Machine-learning estimates, not calculations

We ran ML-predicted HSE06 on the Nb_Hf-Ti_Hf complex in monoclinic HfO2 (P21/c) and found that its binding energy of the neutral pair is 0.35 eV.